Estimates for ideal, clean interfaces

Formula, Functional, Remark, Ideal work of separation [J m⁻²]
P2₁/m TaSe₃(101̄) on Cmcm TaB(010), ML-r2SCAN+rVV10, -, 2.53
R3̄m PtCoO₂(011̄2) on I4/mmm Pt₂Si(112), ML-r2SCAN+rVV10, -, 2.03
P6/mmm YCo₅(101̄0) on Fm3̄m TiC(100), ML-r2SCAN+rVV10, -, 3.18
I4̄2d MgSiAs₂(001) on F4̄3m TiCoSb(100), ML-r2SCAN+rVV10, -, 2.26
Cmcm Pd₃Te₂(010) on Pm3̄m ScRh₃(110), ML-r2SCAN+rVV10, -, 3.22
Fm3̄m Cu(100) on Imm2 Cu₂SnTe₃(101), ML-r2SCAN+rVV10, -, 1.65
Fm3̄m ThP(100) on P4₂/mnm NiF₂(100), ML-r2SCAN+rVV10, this method failed a lab check: work of separation, 0.8
Cmc2₁ Cs₂S₃(010) on P4̄3m Cu₃TaS₄(100), ML-r2SCAN+rVV10, -, 0.87
P6/mmm MgB₂(101̄1) on P6₃/mmc Cr₂AlC(0001), ML-r2SCAN+rVV10, -, 4.26
Im3̄m K(110) on R3̄c LaAlO₃(112̄0), ML-r2SCAN+rVV10, this method failed a lab check: work of separation, 0.58
P4/nmm ZrSiS(001) on Fm3̄m Al(100), ML-r2SCAN+rVV10, -, 0.69
Cmcm SrSn(010) on F4̄3m BAs(110), ML-r2SCAN+rVV10, this method failed a lab check: work of separation, 0.83
Pnma PtSi(101) on I4/mcm AgAuF₄(110), ML-r2SCAN+rVV10, this method failed a lab check: work of separation, 1.51
P6₃/mmc Hf(101̄1) on P2₁/c Co₂Al₉(101), ML-r2SCAN+rVV10, -, 3.64
P6₃/mmc Hf(0001) on Pmc2₁ AlGaN₂(010) [wurtzite (10-10)], ML-r2SCAN+rVV10, this method failed a lab check: work of separation, 3.21
Cmcm ScGe(001) on I4/mcm Ta₂B(211), ML-r2SCAN+rVV10, -, 3.07
P-4m2 InGaP2(001) [zincblende (100)] on P-421m BaTe3(001), ML-r2SCAN+rVV10, -, 0.73
Fm3̄m SrS(100) on R3̄m CuCrO₂(11̄02), ML-r2SCAN+rVV10, -, 0.79
Cmcm ZrSi(010) on C2/m Pt₃Si(101̄), ML-r2SCAN+rVV10, -, 3.44
MgF₂(100) (rutile type)–TiAl(101) interface, ML-r2SCAN+rVV10, this method failed a lab check: a work of adhesion's change between two substrates, 0.5
Fd-3m LaNi2(110) on Pm-3m YbIn(100), ML-r2SCAN+rVV10, -, 2.53
C2/c GdNbO₄(010) on I4/mmm Rb₂HgO₂(110), ML-r2SCAN+rVV10, -, 0.64
P63/mmc Ti(0001) on P63/mmc LiO(10-10), ML-r2SCAN+rVV10, this method failed a lab check: work of separation, 6.22
Im-3m Fe(111) on P-3m1 TiS2(0001), ML-r2SCAN+rVV10, this method failed a lab check: work of separation, 1.86